Estimates, from a fitted model

entry: SiCuInS₄ | ML-estimated band gap | 2.58 eV
entry: Sn₃.₆Si₀.₄P₂.₆₅ | ML-estimated lowest direct gap | 0.9 electron-volts